Properties predicted by machine learning for real and hypothetical materials (not calculations):

Calculations on the (201) surface of Zr3Ge [P42/n] with ML-r2SCAN yield an electron work function of 3.62 eV.

With ML-r2SCAN, we obtain for the V_{Au}^{×} defect in tetragonal YAu2Pt [P4/mmm] (Au-rich) a formation energy E_f of 0.69 eV.

With ML-r2SCAN+rVV10, we obtain for amorphous Hf0.53Mg0.31Ti0.12Si0.04O1.69 (remark: a learned potential made the glass) a mass density ρm of 7.06 g cm⁻³.

With ML-HSE06, we obtain for the Al_{Zr} defect in triclinic Y4Zr3O12 [P-1] (remark: further charges may be stable) a transition level ε(0/1-) measured from the VBM of 1.19 eV.